Formula  Symmetry  Functional  Refractive index along the c axis at 589 nm
In2MgO6Sn  R3  ML-r2SCAN shifted to the HSE06 gap  1.95
Ga3InSe5  C2  ML-r2SCAN shifted to the HSE06 gap + spin-orbit coupling  3.05